Surrogate-model predictions

## fluorite CaF2, nearest-neighbour configuration of W occupying one Ca site and one Na atom in place of a host Ca atom
ML-estimated HSE06 results
binding energy (positive if they attract) (Na_Ca(-1) + W_Ca(-2) → Na_Ca–W_Ca(-3)): -0.59 eV

## zinc-blende GaAs, Se_As-V_Ga complex
estimated HSE06 results
equilibrium binding energy at the valence band's top: 0.66 eV